formula & symmetry & method & estimated least direct gap [eV] \\
\hline
MoVBO$_{4}$ & Imma & ML-HSE06 hybrid DFT & 2.22 \\
RbSrUI$_{6}$ & C2/m & ML-HSE06 hybrid DFT & 2.84 \\
CsV$_{2}$AsO$_{8}$ & P$\bar{3}$ & ML-HSE06 hybrid DFT & 4.39 \\
monoclinic Cs2Li2USe4 & #12 & ML-HSE06 hybrid DFT & 2.46 \\
ScCrFe$_{2}$Sb$_{2}$P$_{2}$O$_{16}$ & P3m1 & ML-r²SCAN+U+rVV10 & 1.86 \\
LaThPaO$_{6}$ & Imm2 & ML-r2SCAN meta-GGA & 3.60 \\
Ba$_{3}$GaTiN$_{4}$ & P2$_{1}$/c & ML-HSE06 hybrid DFT & 1.45 \\
Sn$_{2}$O$_{3}$ & Iba2 & ML-HSE06 hybrid DFT & 2.85 \\